* Nb4Ga2CB (No. 164): ML-r2SCAN minimum reflectance of the dip 46.2 %
* SrLaGaZn (No. 38): ML-r2SCAN minimum reflectance of the dip 50.2 %
* Ni2NbAl (Fm-3m): ML-r2SCAN minimum reflectance of the dip 41.2 %
* Sr2YPd4Sb3 (P-4m2): ML-r2SCAN minimum reflectance of the dip 32.8 %
* Ag2Ir5Rh (No. 139): ML-r2SCAN minimum reflectance of the dip 70.5 %
* Sc3CO2 (No. 111): ML-r2SCAN minimum reflectance of the dip 12.2 %
* Mo3B (P42/n): ML-r2SCAN minimum reflectance of the dip 54.8 %
* HfRh2Sn (No. 139): ML-r2SCAN minimum reflectance of the dip 45.8 %
* SrInZn10 (No. 47): ML-r2SCAN minimum reflectance of the dip 71.4 %
* Zr4GaAlC2 (No. 187): ML-r2SCAN minimum reflectance of the dip 41.3 %
* BaHfI4F13 (No. 82): ML-r2SCAN minimum reflectance of the dip 6.1 %
* Sc6GeSe5 (No. 12): ML-r2SCAN minimum reflectance of the dip 18.8 %
* MnPt2Al8 (No. 71): ML-r2SCAN minimum reflectance of the dip 51.2 %
* PdNa2Au9 (No. 123): ML-r2SCAN minimum reflectance of the dip 46.5 %
* Ho3Er6Mn12Al8Sn4 (No. 115): ML-r2SCAN minimum reflectance of the dip 44.5 %
* MnIn3Co4 (No. 229): ML-r2SCAN minimum reflectance of the dip 42.5 %
* SiSc5P6 (No. 12): ML-r2SCAN minimum reflectance of the dip 38.6 %
* BaIn2Pb2Sb2 (No. 166): ML-r2SCAN minimum reflectance of the dip 50.5 %
* Pu2TeI2 (No. 166): ML-r2SCAN+rVV10 minimum reflectance of the dip 15.9 %
* RhNiP (No. 62): ML-r2SCAN minimum reflectance of the dip 44.9 %
* InZr3Se4 (No. 221): ML-r2SCAN minimum reflectance of the dip 25.6 %
* BaAu4Al4 (No. 87): ML-r2SCAN minimum reflectance of the dip 55.1 %
* BaBi2F (No. 227): ML-r2SCAN+rVV10 minimum reflectance of the dip 37.1 %
* Mg3IrRh3Sn2 (No. 189): ML-r2SCAN minimum reflectance of the dip 40.6 %
* La7Se8 (No. 225): ML-r2SCAN minimum reflectance of the dip 7.9 %
* InPd4Se8 (No. 216): ML-r2SCAN minimum reflectance of the dip 41.6 %
* CsEuS2 (No. 166): ML-r2SCAN+rVV10 minimum reflectance of the dip 10.8 %
* Sc4GaO (No. 63): ML-r2SCAN minimum reflectance of the dip 44.3 %
* Sr3P2Ga2 (No. 71): ML-r2SCAN minimum reflectance of the dip 29.3 %
* Mo4In2CN (No. 164): ML-r2SCAN minimum reflectance of the dip 46.1 %
* Mg3PdIn3Ge2 (No. 189): ML-r2SCAN minimum reflectance of the dip 60.1 %
* Ca3Al3Si3Ir4Rh2 (No. 25): ML-r2SCAN minimum reflectance of the dip 46.5 %